Estimated by a model fitted to DFT

ZnSiN2 (100) with a ScB2 (10-11) overlayer | ML-predicted r²SCAN+rVV10 (remark: this method failed a lab check: work of separation) | work of separation W_sep 2.33 J m-2
Li2CN2 (101) with a RbNdO2 (0001) overlayer | ML-predicted r²SCAN+rVV10 | work of separation W_sep 0.21 J m-2
F-43m CdS(111)B on P-6m2 InSe(0001) | ML-predicted r²SCAN+rVV10 | work of separation W_sep 0.38 J m-2
Fm-3m ErAs(100) on Pm-3m Sr3BiN(110) | ML-predicted r²SCAN+rVV10 (remark: this method failed a lab check: work of separation) | work of separation W_sep 0.62 J m-2
Ti5Si3 (10-11) with a LaMg3 (110) overlayer | ML-predicted r²SCAN+rVV10 | work of separation W_sep 2.38 J m-2
BaO (100) with an Ir2Si (010) overlayer | ML-predicted r²SCAN+rVV10 (remark: this method failed a lab check: work of separation) | work of separation W_sep 0.85 J m-2
YP (100) with a hexagonal Co (0001) overlayer | ML-predicted r²SCAN+rVV10 | work of separation W_sep 2.16 J m-2
Cu2O (110) with a Mo3B2 (110) overlayer | ML-predicted r²SCAN+rVV10 (remark: this method failed a lab check: work of separation) | work of separation W_sep 3.02 J m-2
WP2 (010) with a ZrSi (111) overlayer | ML-predicted r²SCAN+rVV10 | work of separation W_sep 2.32 J m-2
ZnO (11-20) with an Au (111) overlayer | ML-predicted r²SCAN+rVV10 (remark: this method failed a lab check: work of separation) | work of separation W_sep 1.12 J m-2
Cm AlGa3N4(010) [wurtzite (11-20)] on Cmc21 Bi2SiO5(100) | ML-predicted r²SCAN+rVV10 | work of separation W_sep 2.56 J m-2
La (111) coating on Ni2Si (101) | ML-predicted r²SCAN+rVV10 (remark: this method has passed no lab check, and failed one on pairs that react) | work of separation W_sep 3.22 J m-2
P21/c Co2Al9(011) on P63/mmc Ti3SiC2(0001) | ML-predicted r²SCAN+rVV10 | work of separation W_sep 3.89 J m-2
AgAlS2 (101) with a ZrTe3 (001) overlayer | ML-predicted r²SCAN+rVV10 (remark: this method failed a lab check: work of separation) | work of separation W_sep 0.35 J m-2
FeS2 (100) with a SiS2 (110) overlayer | ML-predicted r²SCAN+rVV10 | work of separation W_sep 0.33 J m-2
P-421c Pd4S(001) on I4/mcm Fe2B(001) | ML-predicted r²SCAN+rVV10 | work of separation W_sep 4.4 J m-2
BaZnO2 (10-10) with a Zr3AlN (010) overlayer | ML-predicted r²SCAN+rVV10 (remark: this method failed a lab check: work of separation) | work of separation W_sep 3.09 J m-2
Pt2Si (112) with a TiN (100) overlayer | ML-predicted r²SCAN+rVV10 | work of separation W_sep 1.81 J m-2
Fd-3m YRh2(111) on P6/mmm NbB2(0001) | ML-predicted r²SCAN+rVV10 | work of separation W_sep 4.88 J m-2
InS (100) with a Pt2Si (100) overlayer | ML-predicted r²SCAN+rVV10 (remark: this method failed a lab check: work of separation) | work of separation W_sep 1.08 J m-2
Pd7Se2 (10-1) with a Cu3Au (100) overlayer | ML-predicted r²SCAN+rVV10 | work of separation W_sep 3.31 J m-2
Pm-3m TiRe(111) on P-3m1 Sm2O2Se(01-11) | ML-predicted r²SCAN+rVV10 (remark: this method failed a lab check: work of separation) | work of separation W_sep 2.13 J m-2
AlB2-type YSi2 (11-20) with a Ho (10-11) overlayer | ML-predicted r²SCAN+rVV10 | work of separation W_sep 2.49 J m-2
SnO (001) with a P (010) overlayer | ML-predicted r²SCAN+rVV10 | work of separation W_sep 0.31 J m-2
ScAuSn (110) with an AgCl (100) overlayer | ML-predicted r²SCAN+rVV10 | work of separation W_sep 1.35 J m-2
Cs2O (0001) with a GaAs (110) overlayer | ML-predicted r²SCAN+rVV10 | work of separation W_sep 0.31 J m-2
Sr2TiO4 (001) with an AlSb (100) overlayer | ML-predicted r²SCAN+rVV10 | work of separation W_sep 1.1 J m-2
Sr2Nb2O7 (010) with a Rh2P (100) overlayer | ML-predicted r²SCAN+rVV10 (remark: this method failed a lab check: work of separation) | work of separation W_sep 1.18 J m-2
HfSi (001) with an Au (111) overlayer | ML-predicted r²SCAN+rVV10 | work of separation W_sep 2.89 J m-2
I4/mmm TiGa3(101) on P63/mmc Tc(10-10) | ML-predicted r²SCAN+rVV10 | work of separation W_sep 3.94 J m-2
SiO2 (001) [I-42d] with a Ta2Se3 (10-1) overlayer | ML-predicted r²SCAN+rVV10 (remark: this method failed a lab check: work of separation) | work of separation W_sep 0.86 J m-2
Ba3P2O8 (0001) with a Fe4N (111) overlayer | ML-predicted r²SCAN+rVV10 (remark: this method failed a lab check: work of separation) | work of separation W_sep 0.58 J m-2